Estimated by a model fitted to DFT

Fe2B(211) covered by HoRh(110) by ML-predicted r²SCAN+rVV10 -> work of interfacial separation 3.38 J/m2
Ta(110) on ZnGa2O4(001) (spinel structure) by ML-predicted r²SCAN+rVV10 (remark: this method failed a lab check: a work of adhesion's change between two substrates) -> work of separation (WoS) 2.06 J/m2